# A fitted model's guesses (not simulated directly)

ML-r2SCAN+rVV10 run on La15Ga7Te24S6 (112) (No. 82) finished: VBM depth below vacuum = 4.57 eV